Calculated results with some random noise added

According to approximate HSE06, a complex of Ga at an Al site and a vacancy on the Al site in wurtzite AlN (remark: Ga_Al–v_Al can rearrange into a lower defect; v_Al can rearrange into a lower defect) has a binding energy (positive if they attract) (between neutral defects) of 0.44 eV.
According to approximate HSE06, an aluminum atom occupying a hafnium site paired with a Si_Hf substitution in monoclinic HfO2 (space group P21/c) has a binding energy (positive if they attract) (Al_Hf(0) + Si_Hf(0) → Al_Hf–Si_Hf(0)) of 1.56 eV.